Estimates from a network trained on simulations for possibly hypothetical materials.

Calculations on an InₓGa₁₋ₓP (x = 0.5)/AlAs heterostructure on a (001) In₀.₂₅Al₀.₇₅As₀.₂₅P₀.₇₅ substrate with ML-HSE06 with spin–orbit coupling (remark: this method failed a lab check) yield a conduction band offset of AlAs with respect to In₀.₅Ga₀.₅P of -0.11 eV.
With ML-HSE06 with spin–orbit coupling, we obtain for a MgS/InₓGa₁₋ₓP (x = 0.4375) heterostructure on a (110) GaAs substrate (remark: this method failed a lab check) a conduction band offset of In₀.₄₃₇₅Ga₀.₅₆₂₅P with respect to MgS of -0.44 eV.